amorphous Co61B27P12 by ML-r2SCAN meta-GGA (remark: a learned potential made the glass) -> formation energy -0.10 eV/atom
rhombohedral iron(III) fluoride (FeF$_3$) (R-3c, #167), (11-26) surface by ML-r2SCAN+U -> surface energy σ 0.81 J m⁻²
monoclinic zinc tungstate (ZnWO$_4$) (P2/c, #13), (22-1) surface, from the bulk band edges by ML-r2SCAN meta-GGA -> ionisation energy 8.05 eV
Be(0001) on YTaO4(010) (M′-fergusonite structure) by ML-r2SCAN+rVV10 with HSE06 band edges -> n-SBH 1.22 eV
tetragonal F5 Nb1 O1 Tl2 (I4mm, #107) by ML-r2SCAN+rVV10 -> hole mass 1.50 m_0
Th2ZrTiSi2 (Immm) by ML-r2SCAN meta-GGA -> modulus of rigidity (G) 53 GPa
crystalline Rh on amorphous Al$_2$O$_3$ by ML-r2SCAN meta-GGA (remark: a learned potential made the glass; this method failed a lab check) -> effective work function 5.10 eV
trigonal ordered Cd$_{0.5}$Zn$_{0.5}$MoN$_2$ (P-3m1, #164) by ML-GGA-PBEsol -> formation energy per atom -0.33 eV/atom
Sc5O2NS4 (C2/m) by ML-r2SCAN meta-GGA -> static dielectric constant 19.5
NaTa$_x$Sb$_{1-x}$O$_3$ (x = 0.75)/Ba$_x$Sr$_{1-x}$TiO$_3$ (x = 0.5) on a (001) SrTiO$_3$ substrate by an ML model of a dielectric-dependent hybrid with spin–orbit coupling (remark: this method failed a lab check) -> hole barrier from NaTa$_{0.75}$Sb$_{0.25}$O$_3$ into Ba$_{0.5}$Sr$_{0.5}$TiO$_3$ -0.84 eV
FePt(100) deposited on BiOF(001) by ML-r2SCAN+rVV10 with HSE06 band edges (remark: this method failed a lab check) -> n-SBH 0.52 eV
tetragonal Be1 Mg1 Se2 (P4$_1$, #76), (100) surface by ML-r2SCAN+rVV10 -> ionisation energy 6.36 eV
Pnma NiSi(001) on F-43m ScPtSb(110), fit 2 by ML-r2SCAN+rVV10 (remark: this method failed a lab check) -> work per unit area to separate the interface into two free surfaces 2.26 J m⁻²
single-layer SnO in contact with Sc(10-10) by ML-r2SCAN+rVV10 -> unrelaxed work of adhesion 2.31 J m⁻²
amorphous Hf$_2$Tm$_2$O$_7$ in contact with InGaP$_2$ by ML-r2SCAN with hybrid band edges (remark: a learned potential made the glass; this method failed a lab check; 4f levels left out) -> electron barrier from InGaP$_2$ into Hf$_2$Tm$_2$O$_7$ 1.99 eV
tetragonal Al1 Ir5 P1 (P4/mmm, #123) by ML-r2SCAN meta-GGA -> estimated band gap E$_g$ 0.00 eV
Cu13Pd6Pt4 (P-3m1) by ML-r2SCAN meta-GGA -> incompressibility 187 GPa
hexagonal carbon (C) (P6$_3$/mmc, #194), dilute Co solute by ML-r2SCAN+rVV10 -> enthalpy of solution from the pure element 5.32 eV
Ba$_x$Sr$_{1-x}$TiO$_3$ (x = 0.5)/K$_x$Na$_{1-x}$NbO$_3$ (x = 0.5) on a (001) SrSn$_{0.5}$Ti$_{0.5}$O$_3$ substrate by an ML model of a dielectric-dependent hybrid with spin–orbit coupling (remark: this method failed a lab check) -> hole barrier from Ba$_{0.5}$Sr$_{0.5}$TiO$_3$ into K$_{0.5}$Na$_{0.5}$NbO$_3$ 0.17 eV
triclinic Fe4 Nb8 Ni1 Pt6 (P1, #1) by ML-r2SCAN meta-GGA -> modulus of rigidity (G) 79 GPa
triclinic C$_6$H$_9$BrN$_4$O (P-1, #2) by ML-r2SCAN+rVV10 -> effective mass of electrons 5.7 m_0
MgGeO3 (Cmcm), (111) surface by ML-r2SCAN+rVV10 -> surface energy σ 1.43 J m⁻²
MnPt(101) deposited on InGa$_3$N$_4$(010) [wurtzite (11-20)] by ML-r2SCAN+rVV10 with HSE06 band edges (remark: this method failed a lab check) -> n-SBH 0.49 eV
rhombohedral F6 Rh1 Sc1 (R-3, #148) by ML-r2SCAN meta-GGA -> formation energy per atom -3.04 eV/atom